# Properties predicted by machine learning for real and hypothetical materials (not first-principles results)

Q: What does ML-HSE06 give for Se vacancy in Ca2MgCdSi2Se8 (Ama2) (remark: further charges may be stable)?
A: The acceptor ionization energy (0/1-) is 2.65 eV.

Q: What does ML-r2SCAN give for K1 Pt1 Rb1 (P6_3/mmc) (remark: without LO-TO splitting)?
A: The maximum zone-center phonon frequency (no LO-TO splitting) is 134 cm⁻¹.

Q: What does ML-r2SCAN give for Au4 Ba2 Ga3 Si1 (P3m1)?
A: The formation energy is -0.55 eV atom⁻¹.

Task: estimate the ML-r2SCAN+rVV10 result for 1L SnS2/Cu(100).
Answer: unrelaxed work of separation W_sep 3.89 J/m^2

Q: What does ML-r2SCAN+rVV10 give for Cr1 Na3 Sc2 Se6 (C2/m)?
A: The electron effective mass m* is 2.08 mₑ.

Task: estimate the ML-r2SCAN+rVV10 with HSE06 band edges result for interstitial Se (Se(i)) in Ba2 Bi2 Ca2 Se1 (I4/mmm) (at the defect's most favorable μ limit) (remark: further charges may be stable).
Answer: ΔH_f (E_F = E_VBM + E_g/2) 1.52 eV

Task: estimate the ML-r2SCAN result for amorphous Si0.66Hf0.23Te0.11O2 (remark: a learned potential made the glass).
Answer: static dielectric constant 6.63

Task: estimate the ML-r2SCAN result for amorphous Hf0.4Al0.3La0.22Zr0.08O1.74 (remark: a learned potential made the glass).
Answer: static dielectric constant 18.0

Task: estimate the ML-r2SCAN result for barium dissolved at low concentration in Au (Fm-3m).
Answer: enthalpy of solution from the pure element -0.27 eV

Q: What does ML-r2SCAN with HSE06 band edges give for Sc2Pt on AlGaSb2(001) (remark: this method failed a lab check)?
A: The n-type SBH is 0.28 eV.

Q: What does ML-r2SCAN give for Cd1 Ga2 Ge1 S5 Sb1 (P31m)?
A: The high-frequency dielectric constant ε_∞ is 7.38.

Task: estimate the ML-r2SCAN result for a Sm contact to AlAs(001).
Answer: energy per unit interface area -2.30 J/m^2

Task: estimate the ML-r2SCAN result for Fe2 Ir1 Ti1(100) surface (F-43m).
Answer: vacuum work function 3.94 eV

Q: What does ML-r2SCAN give for Ca1 Mg1 O6 Ta1 Y1 (Pc)?
A: The high-frequency dielectric constant ε_∞ is 4.00.

Q: What does an ML model of a dielectric-dependent hybrid+SOC give for a β-Ga1.25Al0.75O3/β-Al0.25In0.25Ga1.5O3 heterostructure, coherently strained to (010)-oriented β-Al0.5Ga1.5O3 (remark: this method failed a lab check)?
A: The electron barrier from the first layer into the second layer is -0.84 eV.

Task: estimate the ML model of a dielectric-dependent hybrid+SOC result for a β-Ga1.25Al0.75O3/β-Al1.25In0.25Ga0.5O3 heterostructure, coherently strained to (001)-oriented β-Al0.75In0.25GaO3 (remark: this method failed a lab check).
Answer: electron barrier from the first layer into the second layer 0.03 eV

Task: estimate the ML-r2SCAN with HSE06 band edges result for a S-on-Al substitution (SAl) in Al1 Fe2 Ta1 (Fd-3m) (remark: further charges may be stable).
Answer: charge-state transition level (1+/0) referenced to the VBM 1.35 eV

Q: What does ML-r2SCAN give for bismuth dissolved at low concentration in Sc (Im-3m)?
A: The enthalpy of solution from the pure element is -1.70 eV.

Task: estimate the ML-r2SCAN+U result for As/Zr site exchange in As1 O4 Zr1 (P-1) (charge: 0).
Answer: energy required to interchange two atoms on nearby lattice sites 2.32 eV

Task: estimate the ML-PBEsol result for N2 Nb2 O10 Ti3 Zr1(100) surface (F-43m).
Answer: E_vac − E_VBM 6.40 eV

Q: What does ML-r2SCAN give for NaCaAlF6 (P-31c)?
A: The low-frequency dielectric constant is 5.53.

Task: estimate the ML-r2SCAN+rVV10 with HSE06 band edges result for BaSrTi2O6(100) [I4mm] [perovskite (110)] on top of KLaTe2(10-14) [R-3m].
Answer: hole barrier from the film into the substrate -2.65 eV

Task: estimate the ML-r2SCAN result for the (211) surface of AlBe2 (Fd-3m).
Answer: vacuum work function 4.40 eV

Task: estimate the ML-r2SCAN result for amorphous Y37Ti35Si28 oxide (remark: a learned potential made the glass).
Answer: ΔE_f -3.29 eV atom⁻¹